Estimates, from a fitted model

For each compound: ML-estimated elastic constant C11 [GPa]; ML-estimated Debye temperature [K]; ML-estimated highest optical mode frequency [wavenumbers]; ML-estimated shear modulus [GPa]; ML-estimated Young modulus [GPa]
Ta2Se5 = 54, 190, 275, 23, 59
Mg₅Pd₂F₁₈ = 110, 450, 648, 39, 100
SmTl6AgSe9O29 = 51, 200, 873, 13, 35
YBa₂Al = 31, 150, 195, 11, 27
Ir₀.₉₅Rh₀.₀₅ = 577, 410, 208, 210, 517
CdAl = 90, 240, 208, 19, 53
CdHF3 = 100, 290, 1493, 18, 48
Sr0.98Pd0.02PtAs = 160, 230, 213, 34, 90
K3Na0.94Li0.06Cr2O8 = 58, 320, 952, 16, 39
BaCoAsO = 150, 300, 476, 39, 100
Na₀.₀₅Cs₀.₉₅Br = 32, 140, 93.8, 8, 20
ErH₂Cl = 110, 280, 1351, 24, 61
F = 6.3, 160, 1108, 3.5, 9
PrCo₂Pd [#225] = 140, 240, 234, 32, 90
Na2CuCl1.66Br2.34 = 33, 170, 328, 7.3, 20
Ba₃Bi₂F₁₂ = 90, 250, 445, 25, 62
BaY₀.₄Gd₀.₆Mn₂O₅ = 260, 410, 644, 67, 170
Cs₆NiBr₈ = 24, 120, 164, 6.0, 16
In1.33Ga0.67O3 = 270, 470, 683, 73, 200
HoCo10O2 = 240, 370, 422, 67, 180
NbPt = 460, 360, 207, 130, 330
MnAg = 120, 270, 197, 36, 100
Co₀.₉₇Ni₀.₀₃ [#229] = 260, 460, 282, 80, 210
TiCuNi₆ = 260, 450, 305, 80, 210
TiSb₃ = 150, 270, 243, 44, 110
Zn₀.₉₈Ba₀.₀₂ = 150, 350, 199, 45, 120
Nb₀.₄₃Mo₀.₅₇ [#229] = 380, 380, 272, 90, 240
Ni0.79Cr0.21 = 280, 470, 268, 90, 250
Sb₇Ge₃ = 70, 220, 213, 23, 59
Ca4ZnN2Cl4 = 90, 340, 558, 28, 71
Ag0.69Ge0.31 [P63/mmc] = 120, 220, 180, 24, 69
K₂YAgCl₆ = 42, 190, 296, 9, 24